Learned estimates of DFT results for known or invented materials (not simulated directly).

1. Cs2AlZnNi2O6 [R-3m]: ML-DFT-r2SCAN (remark: without LO-TO splitting) highest zone-center phonon frequency 701 cm⁻¹
2. BaSrPdO3 [No. 12]: ML-DFT-r2SCAN (remark: without LO-TO splitting) highest zone-center phonon frequency 591 cm⁻¹
3. ZnSc2Ti4O12 [No. 139]: ML-DFT-HSE06 (remark: without LO-TO splitting) highest zone-center phonon frequency 844 cm⁻¹
4. ScTiSbO6 [No. 163]: ML-DFT-r2SCAN (remark: without LO-TO splitting) highest zone-center phonon frequency 730 cm⁻¹
5. platinum monogermanide [No. 216]: ML-HSEsol (remark: without LO-TO splitting) highest zone-center phonon frequency 200 cm⁻¹
6. Li5Nb3As2O15 [No. 4]: ML-DFT-HSE06 (remark: without LO-TO splitting) highest zone-center phonon frequency 949 cm⁻¹
7. sodium metathioborate [No. 122]: ML-DFT-r2SCAN (remark: without LO-TO splitting) highest zone-center phonon frequency 703 cm⁻¹
8. V3Ni4BiO14 [No. 14]: ML-DFT-r2SCAN (remark: without LO-TO splitting) highest zone-center phonon frequency 927 cm⁻¹
9. SrMn6Ge4 [R-3m]: ML-DFT-r2SCAN (remark: without LO-TO splitting) highest zone-center phonon frequency 269 cm⁻¹
10. Li3TlBi4Cl24 [P2221]: ML-DFT-r2SCAN (remark: without LO-TO splitting) highest zone-center phonon frequency 394 cm⁻¹
11. Ra2CaSbO6 [I4/m]: ML-r2SCAN+U (remark: without LO-TO splitting) highest zone-center phonon frequency 676 cm⁻¹
12. KTaSb2O6 [No. 205]: ML-DFT-r2SCAN (remark: without LO-TO splitting) highest zone-center phonon frequency 879 cm⁻¹
13. AlScOS [No. 166]: ML-DFT-r2SCAN (remark: without LO-TO splitting) highest zone-center phonon frequency 572 cm⁻¹
14. Y2NiSiO6 [P21]: ML-r2SCAN+U (remark: without LO-TO splitting) highest zone-center phonon frequency 890 cm⁻¹
15. Y2ZnO4 [No. 227]: ML-r2SCANh (remark: without LO-TO splitting) highest zone-center phonon frequency 590 cm⁻¹
16. ErHf3NpS3O18 [No. 2]: ML-r2SCAN+U (remark: without LO-TO splitting) highest zone-center phonon frequency 1181 cm⁻¹
17. RbLuCdTe3 [Cmcm]: ML-r2SCAN+rVV10 (remark: without LO-TO splitting) highest zone-center phonon frequency 168 cm⁻¹
18. KGa2(SO4)2(OH)·4H2O [Pba2]: ML-r2SCAN+rVV10 (remark: without LO-TO splitting) highest zone-center phonon frequency 3730 cm⁻¹
19. C16H12 [No. 14]: ML-DFT-r2SCAN (remark: without LO-TO splitting) highest zone-center phonon frequency 3373 cm⁻¹
20. Be3Zn2Ga10Te20 [No. 4]: ML-r2SCAN+rVV10 (remark: without LO-TO splitting) highest zone-center phonon frequency 461 cm⁻¹
21. Y4LiBiS8 [R3m]: ML-r2SCAN+rVV10 (remark: without LO-TO splitting) highest zone-center phonon frequency 344 cm⁻¹
22. C8F4N2O2 [No. 14]: ML-r2SCAN+rVV10 (remark: without LO-TO splitting) highest zone-center phonon frequency 2148 cm⁻¹
23. Rb2Gd2Te3S [P3m1]: ML-r2SCAN+rVV10 (remark: without LO-TO splitting) highest zone-center phonon frequency 226 cm⁻¹
24. Lu3CuO5 [P63/mcm]: ML-DFT-r2SCAN (remark: without LO-TO splitting) highest zone-center phonon frequency 710 cm⁻¹
25. KGdS2 [No. 166]: ML-r2SCAN+rVV10 (remark: without LO-TO splitting) highest zone-center phonon frequency 268 cm⁻¹
26. CaZnNiF6 [P-31c]: ML-r2SCAN+U (remark: without LO-TO splitting) highest zone-center phonon frequency 488 cm⁻¹
27. V2Cd3Rh8O20 [No. 71]: ML-DFT-r2SCAN (remark: without LO-TO splitting) highest zone-center phonon frequency 730 cm⁻¹
28. HgZrI2 [No. 160]: ML-r2SCAN+rVV10 (remark: without LO-TO splitting) highest zone-center phonon frequency 219 cm⁻¹
29. CeHf7O16 [No. 8]: ML-DFT-r2SCAN (remark: without LO-TO splitting) highest zone-center phonon frequency 739 cm⁻¹
30. CrSSe [P-3m1]: ML-r2SCAN+rVV10 (remark: without LO-TO splitting) highest zone-center phonon frequency 408 cm⁻¹
31. Sb2TeSeS [No. 2]: ML-HSE06+D3 (remark: without LO-TO splitting) highest zone-center phonon frequency 300 cm⁻¹
32. NaLiBi2Se4 [R-3m]: ML-r2SCAN+rVV10 (remark: without LO-TO splitting) highest zone-center phonon frequency 243 cm⁻¹